Estimated by a model fitted to DFT

MgO (Fm-3m), La_Mg-Ni_i pair
functional: surrogate HSE06
complex binding energy, La_Mg(+1) + Ni_i(0) → La_Mg–Ni_i(+1): 0.17 eV

polar orthorhombic HfO2, nearest-neighbor pair of Si replacing a Hf atom and P replacing an O atom
functional: estimated HSE06
E_B (neutral): 1.75 eV

β-Ga2O3 (C2/m), Si in place of one Ga atom beside P on the O site
functional: estimated HSE06
binding energy for E_F pinned at the host's own trapped hole's level: -1.34 eV

Ge-I, 1NN complex of substitutional W on the Ge site with an interstitial Li atom
functional: ML-HSE06
binding energy evaluated at the conduction band's bottom: 0.29 eV

zinc-blende GaAs, nearest-neighbor pair of a Ta atom occupying a Ga site and Sn on the Ga site
functional: estimated HSE06
stabilization energy of the pair in Sn_Ga(+1) + Ta_Ga(+2) → Sn_Ga–Ta_Ga(+3): -0.56 eV

4H-SiC, germanium substituting for silicon next to nickel at a carbon site
functional: estimated HSE06
binding energy of the complex formed via Ge_Si(0) + Ni_C(-1) → Ge_Si–Ni_C(-1): 0.16 eV

zinc-blende ZnS (F-43m), S vacancy beside substitutional Li on the Zn sublattice
functional: ML-estimated HSE06
binding energy for Li_Zn(-1) + v_S(0) → Li_Zn–v_S(-1): 0.47 eV

w-AlN, C_Al-Zn_Al pair
functional: surrogate HSE06
defect-pair binding energy for C_Al(-2) + Zn_Al(-1) → C_Al–Zn_Al(-3): -0.36 eV

wurtzite GaN, complex of an Ag atom occupying a Ga site and a H interstitial
functional: ML-predicted HSE06
fixed-charge binding energy for Ag_Ga(-2) + H_i(+1) → Ag_Ga–H_i(-1): 2.08 eV

quartz (SiO2) (P3221), P_O substitutional defect paired with the P_O substitutional defect at nearest-neighbour distance
functional: surrogate HSE06
binding energy (attraction positive) for P_O(0) + P_O(0) → P_O–P_O(0): 2.99 eV

α-Al2O3 (R-3c), Nb occupying one Al site with the Cl_i defect as its nearest neighbour
functional: ML-predicted HSE06
binding energy (positive if they attract) (Nb_Al(+2) + Cl_i(0) → Nb_Al–Cl_i(+2)): 0.65 eV

diamond, nearest-neighbor pair of an extra, interstitial N atom and a Li_i interstitial
functional: ML-estimated HSE06
binding energy when E_F lies at mid-gap: 2.96 eV

cubic ZnTe, Mo on Zn's site next to a vacancy of Zn
functional: surrogate HSE06
neutral-state association energy: 0.89 eV

β-Si3N4, In_Si-Na_i pair
functional: estimated HSE06
complex binding energy with E_F at mid-gap: 0.78 eV

bixbyite Sc2O3, La_Sc substitution paired with Mg on the Sc site
functional: surrogate HSE06
binding energy (positive if they attract) (La_Sc(0) + Mg_Sc(+1) → La_Sc–Mg_Sc(+1)): 0.67 eV

rutile SnO2, Ba on Sn's site next to interstitial Li
functional: ML-predicted HSE06
complex binding energy for total charge 0: 0.85 eV